Task: estimate the ML-r2SCAN on a learned potential's paths result for Ga_{i} migration in tetragonal Zr3Ga4In (P4/mmm, tetragonal) (path: the easiest).
Answer: activation energy for migration 0.36 eV

Q: What does ML-HSE06 on a learned potential's paths give for O migration by the vacancy mechanism in LuTaO4 (P2/c) (charge: -2, path: the easiest)?
A: The activation energy for migration is 0.93 eV.